These calculated values have been blurred a little, so none is exact.

In approximate HSE, the association energy for EF at midgap (isolated defects minus complex) associated with the (Al_Si + C_Si) complex in elemental silicon (Si) is 1.00 eV.
The approximate HSE number for the association energy for Mg_Al (q = +1) + H_i (q = +1) -> (Mg_Al-H_i) (q = +2) (isolated defects minus complex) of the (Mg_Al + H_i) complex in alpha-aluminium oxide (R-3c) is about 0.94 eV.
The approximate HSE prediction for the association energy for EF at the VBM (isolated defects minus complex) of the (In_Ga + Si_Ga) complex in gallium mononitride (GaN) is about 0.05 eV.
In approximate HSE, the association energy for O_As (q = +1) + H_i (q = +1) -> (O_As-H_i) (q = +2) (isolated defects minus complex) associated with the (O_As + H_i) complex in aluminium arsenide (AlAs) is -0.1 eV.
Using approximate HSE, we find that the association energy for C_O (q = -2) + V_O (q = 0) -> (C_O-V_O) (q = -2) (isolated defects minus complex) for C on O's site next to a vacancy of O in alpha-quartz SiO2 (P3221) (remark: C_O–v_O(-2) has rearranged away from the named sites) is about 1.6 eV.
Turning to F on O's site next to Ga on Hf's site in HfZrO4 (Pc, an ordered alloy) (remark: the host may rearrange around F_O–Ga_Hf(-2); some electrons of Ga_Hf(-3) may be the host's own; the host may rearrange around Ga_Hf(-3)), the approximate HSE association energy for EF at the CBM (isolated defects minus complex) amounts to 0.51 eV.
Applied to the (Be_In + Zn_In) complex in indium monophosphide (InP) (remark: the host may rearrange around Be_In–Zn_In(0)), approximate HSE gives the association energy for Be_In (q = -1) + Zn_In (q = -1) + 2 h⁺ -> (Be_In-Zn_In) (q = 0) (isolated defects minus complex) as about 0.37 eV.
